Estimated by a model fitted to DFT

Calculations on Tl(0001) on MgO(110) (rock salt structure) with surrogate r2SCAN+rVV10 (remark: this method failed a lab check: a work of adhesion's change between two substrates) yield a separation work of 0.92 J/m2.

With surrogate r2SCAN+rVV10, we obtain for Fm3̄m NaBr(100)/P2/c InTaO₄(110) an ideal work of separation (W_sep) of 0.39 J/m2.

Calculations on P6₃/mmc ScTe(101̄3)/Fm3̄m Ca(111) with surrogate r2SCAN+rVV10 yield an ideal work of separation (W_sep) of 1.22 J/m2.

Calculations on Im3̄m W(100)/I4/mcm Hf₂Si(001) with surrogate r2SCAN+rVV10 yield an ideal work of separation (W_sep) of 6.03 J/m2.

Calculations on P4₂/mnm MoO₂(001)/P6₃/m Nb₃Te₄(101̄0) with surrogate r2SCAN+rVV10 yield an ideal work of separation (W_sep) of 1.42 J/m2.

Calculations on P4̄3m Cu₃VSe₄(110)/P31c Si₃N₄(101̄0) with surrogate r2SCAN+rVV10 yield an ideal work of separation (W_sep) of 1.4 J/m2.

Calculations on P63/mmc Ti3AlC2(0001) on Pm-3m LuPd(111) with surrogate r2SCAN+rVV10 yield an ideal work of separation (W_sep) of 3.21 J/m2.

With surrogate r2SCAN+rVV10, we obtain for I4/mmm Na3PaF8(110) on Ama2 Sr2GeSe4(100) an ideal work of separation (W_sep) of 0.9 J/m2.

With surrogate r2SCAN+rVV10, we obtain for P6₃/mmc Ru(0001)/Pnma CaH₂(100) (remark: this method failed a lab check: work of separation) an ideal work of separation (W_sep) of 2.3 J/m2.

With surrogate r2SCAN+rVV10, we obtain for P4/mmm FePt(100) on I4/mmm Y2BiO2(103) an ideal work of separation (W_sep) of 2.08 J/m2.

With surrogate r2SCAN+rVV10, we obtain for P3̄m1 BaMg₂As₂(101̄1)/Fm3̄m Xe(100) an ideal work of separation (W_sep) of 0.16 J/m2.

Calculations on Fm3̄m NdS(100)/Pnnm OsAs₂(101) with surrogate r2SCAN+rVV10 (remark: this method failed a lab check: work of separation) yield an ideal work of separation (W_sep) of 1.86 J/m2.